Calculated results with some random noise added

## m-hafnium oxide, H interstitial adjacent to an O interstitial
approximate HSE results
E(-3/-1) - E_VBM: 4.82 eV